# Properties predicted by machine learning for materials that may not exist (not first-principles results)

A missing Ga atom in ScGa₃O₆ in P1̄ was studied in an ML model of the study of a defect (r²SCAN, against HSE06's band edges, with one trapped carrier's self-interaction removed) (remark: further charges may be stable), where its ΔHf of the defect at EF = E_VBM + Eg/2 in its most favorable growth limit equals 4.36 eV.